glassy Zr$_{0.78}$H$_{0.14}$N$_{0.08}$ (2.330 g/cc) by ML-r2SCAN+rVV10 (remark: a learned potential made the glass) => formation energy -0.3 eV/atom